Values estimated by a neural network for known or invented materials (not first-principles results).

K2Mg3Te4 in C222 by ML-r2SCAN+rVV10 -> compression modulus 21 GPa
SiZn5 in P6/mmm by ML-r2SCAN -> compression modulus 86 GPa
Ga2OF4 in Amm2 by ML-r2SCAN+U -> compression modulus 113 GPa
strontium hafnium zirconium nitride (Sr$_{5}$Hf$_{2}$Zr$_{2}$N$_{10}$) in Pmmn, no. 59 by ML-r2SCAN+rVV10 -> compression modulus 115 GPa
intermetallic Y$_{2}$Co$_{2}$In in Cmmm, no. 65 by ML-r2SCAN -> compression modulus 75 GPa
intermetallic Ni$_{4}$PdPt$_{4}$ in I4/mmm, no. 139 by ML-r2SCAN -> compression modulus 226 GPa
zirconium aluminum carbide (ZrAl$_{3}$C$_{3}$) in P6$_{3}$/mmc, no. 194 by ML-r2SCAN -> compression modulus 195 GPa
barium rhodium iridium boride (BaRhIrB$_{2}$) in I$\bar{4}$m2, no. 119 by ML-r2SCAN -> compression modulus 98 GPa
sodium thulium oxide (NaTmO$_{2}$) in I$\bar{4}$2m, no. 121 by ML-r2SCAN+rVV10 -> compression modulus 113 GPa
zinc aluminum manganese sulfide (ZnAlMnS$_{4}$) in Imma, no. 74 by ML-r2SCAN -> compression modulus 88 GPa
Sb$_{6}$SnSe$_{10}$ in R$\bar{3}$m, no. 166 by ML-r2SCAN+rVV10 -> compression modulus 36 GPa
potassium titanium bromide (KTiBr$_{3}$) in P1, no. 1 by ML-r2SCAN+U+rVV10 -> compression modulus 17 GPa